ML-r2SCAN+rVV10 with HSE06 band edges predicts that the Co(111) (Fm-3m)/PbS(111) (Fm-3m) interface (remark: this method failed a lab check) has a barrier height Φ$_{Bn}$ of 0.08 eV. ML-r²SCAN predicts that Fe$_{3}$NiP$_{4}$(1 1 0) surface in Pm has an E$_{vac}$ − E$_{F}$ of 5.10 eV. ML-HSE predicts that $\mathrm{Se_{i}}$ in Sc$_{2}$SeTe$_{2}$ in Immm (remark: further charges may be stable) has a (0/-1) CTL above the VBM of 0.79 eV. an ML model of a dielectric-dependent hybrid+SOC predicts that BaHf$_{x}$Ti$_{1-x}$O$_{3}$ (x = 0.5)/LaIn$_{x}$Lu$_{1-x}$O$_{3}$ (x = 0.25), coherently strained to (001)-oriented SrHf$_{0.75}$Ti$_{0.25}$O$_{3}$ (remark: this method failed a lab check) has a conduction-band edge of LaIn$_{0.25}$Lu$_{0.75}$O$_{3}$ above that of BaHf$_{0.5}$Ti$_{0.5}$O$_{3}$ of 2.41 eV. ML-r2SCAN with hybrid band edges predicts that amorphous Hf2Y2O7 on Ge (remark: a learned potential made the glass; this method failed a lab check) has a conduction band offset (barrier for electrons) of 2.72 eV. ML-r²SCAN predicts that Zn3HfTi2N6 in P31m has a clamped-ion dielectric permittivity ε(∞) of 9.5. ML-r²SCAN predicts that VRuCo$_{4}$ in Cmmm has a modulus of rigidity of 104 GPa. ML-r²SCAN predicts that Sc$_{2}$GaTe in P6$_{3}$/mmc has a modulus of rigidity of 34.1 GPa. ML-r²SCAN gives MgCoAs in Pnma a B$_{0}$ of 101 GPa. ML-r²SCAN gives Re$_{3}$Cr/HfO$_{2}$ (remark: a learned potential made the glass; this method failed a lab check) a Φ$_{m}$,eff of 4.05 eV. ML-r²SCAN predicts that crystalline Zr3HfN4 on amorphous HfO2 (remark: a learned potential made the glass) has an unrelaxed work of adhesion of 2.23 J/m2. ML-r2SCAN+rVV10 with HSE06 band edges gives P6/mmm BaAg5(10-10) on Fd-3m La2Hf2O7(110) (remark: this method failed a lab check) a barrier height Φ$_{Bn}$ of 1.70 eV. ML-r2SCAN+rVV10 with HSE06 band edges predicts that TiO$_{2}$(110) (P4$_{2}$/mnm) covered by NdScO$_{3}$(001) (Pnma), lattice match 2 (remark: 4f levels left out) has a valence-band edge of NdScO$_{3}$ above that of TiO$_{2}$ of -0.33 eV. ML-HSE gives $\mathrm{S_{Zr}}$ in WZrS$_{4}$ in Amm2 (remark: further charges may be stable) a (0/-1) CTL above the VBM of 0.77 eV. ML-r2SCAN+rVV10 gives Tm$_{2}$S$_{3}$ in P2/m a modulus of rigidity of 38.3 GPa. an ML model of the study of a defect (r2SCAN, against HSE06's band edges, with one trapped carrier's self-interaction removed) gives $\mathrm{Pm_{Zn}}$ in Cs$_{2}$TiMn$_{2}$Zn$_{2}$S$_{7}$ in Imm2 (remark: further charges may be stable) a defect formation energy (DFE) with E$_{F}$ at the center of the band gap, under defect-favoring growth conditions of 1.38 eV.